InHf3O6 (space group P-3m1), (10-10) surface | ML-DFT-r2SCAN | surface energy γ: 0.95 J/m²